Approximate values: calculated results with some random noise added.

Turning to Hf-vacancy-assisted migration of Hf-site W in hafnium dioxide (Pca2<sub>1</sub>, polar orthorhombic, doubly negative), the approximate HSE highest transition-state energy among solute hops amounts to about 2.83 eV.
In the case of Cu-vacancy-assisted migration of Cu-site Ru in copper (Fm-3m, fcc), the highest transition-state energy among solute hops from approximate r²SCAN is about 0.84 eV.
Using approximate r²SCAN, we find that the highest transition-state energy among solute hops for Al-vacancy-assisted migration of Al-site Be in aluminium oxide (C2/m, θ-phase, net charge -4) (remark: The guest and the vacancy have formal charges of one sign, so they may repel, and be kept together only by the definition) is 2.1 eV.
The approximate HSE prediction for the highest transition-state energy among solute hops of Y-vacancy-assisted migration of Y-site Ga in yttrium oxyfluoride (R-3m, rhombohedral, triply negative) is about 2.2 eV.
Approximate r²SCAN predicts the highest transition-state energy among solute hops for O migration by the vacancy mechanism in CaF2 (Fm-3m, fluorite-type, on F's site, paired with a vacancy of F, charge 0) to be 0.8 eV.
According to approximate r²SCAN, the highest transition-state energy among solute hops for F migration by the vacancy mechanism in BeO (P63mc, wurtzite, on O's site, paired with a vacancy of O, charge +1) (remark: At the highest saddle the closed shell isn't the lowest electronic state) equals about 4.8 eV.
If you need the highest transition-state energy among solute hops for In-vacancy-assisted migration of In-site Y in indium sesquioxide (Ia-3, bixbyite, triply negative), approximate r²SCAN gives 2.45 eV.
The value we adopt for the approximate r²SCAN highest transition-state energy among solute hops of Mo-vacancy-assisted migration of Mo-site In in molybdenum (Im-3m, bcc) is about 0.68 eV.
The approximate r²SCAN data give the highest transition-state energy among solute hops for C-vacancy-assisted migration of C-site N in silicon carbide (P6<sub>3</sub>mc, 4H, doubly positive, unpaired electrons: 1) as 4.4 eV.
